Within ML-DFT (r2SCAN), the ZnFe$_2$O$_4$(101) surface (Pmmm, #47) is found to have a valence band maximum below the vacuum level of 5.04 eV.
Within ML-DFT (r2SCAN), (SiO$_2$)$_{0.658}$(Al$_2$O$_3$)$_{0.289}$(Sc$_2$O$_3$)$_{0.054}$ glass (remark: a learned potential made the glass) is found to have a predicted E$_{gap}$ (incl. tail states) of 4.36 eV.
monolayer GeSe on Au(111) was studied in ML-r2SCAN+rVV10, where its unrelaxed work of separation W$_{sep}$ equals 0.89 J/m^2.
Within ML-r2SCAN with HSE06 band edges, F on O's site in Sr6TiO8 (Fm-3m) (remark: further charges may be stable) is found to have a (+/0) defect level above the top of the valence band of 3.85 eV.
Within an ML model of a dielectric-dependent hybrid + SOC, LaLuO3/PbHf0.75Ti0.25O3 on SrZr0.5Sn0.5O3(001) (remark: this method failed a lab check) is found to have a hole barrier from LaLuO$_3$ into PbHf$_{0.75}$Ti$_{0.25}$O$_3$ of -0.41 eV.
A Sn substitutional on Ga ($\mathrm{Sn_{Ga}}$) in InGaAlSb$_3$ (Imm2, #44) (in the growth regime where the defect forms most readily) was studied in ML-r2SCAN+rVV10 with HSE06 band edges (remark: further charges may be stable), where its defect formation energy with E$_F$ halfway between the VBM and CBM equals 0.40 eV.
the ScFe$_3$Ni$_3$Ge$_2$Pt$_2$(001) surface (P4/mmm, #123) was studied in ML-DFT (r2SCAN), where its surface energy γ equals 1.66 J/m^2.
Within ML-DFT (r2SCAN), the Au(I) alloy at 800 K is found to have a free energy change per solute atom on segregation from the bulk to grain boundaries of -0.66 eV.